{"formula": "Na2AuTa3", "sg": "P6_3/mmc", "xc": "ML-r²SCAN", "resistivity times mean free path along best axis [×10⁻¹⁶ Ω m²]": 11.7}
{"formula": "Ni2ScSi2", "sg": "P4/mbm", "xc": "ML-r²SCAN", "reflectance (dip in reflectance) [%]": 43.0}
{"formula": "C8H14N4OLa", "sg": "P-1", "xc": "ML-r2SCAN+rVV10", "predicted least direct gap [eV]": 4.07}
{"formula": "Ba3CaO4", "sg": "Cmmm", "xc": "ML-r2SCAN + SOC", "conduction spin splitting coefficient α [eV Å]": 0.0000}
{"formula": "HoLa2Ni9", "sg": "R-3m", "xc": "ML-r²SCAN", "remark": "4f moments left out", "magnetisation [T]": 0.096}
{"formula": "ScPt3B", "sg": "Cmm2", "xc": "ML-r²SCAN", "reflectance (550 nm) [%]": 56.8}
{"formula": "Ra4Zr3TiO12", "sg": "P21/m", "xc": "ML-r²SCAN", "strongest infrared line [cm-1]": 140}
{"formula": "Ag2HfTeO6", "sg": "R3", "xc": "ML-r²SCAN", "highest polar longitudinal frequency [cm-1]": 708}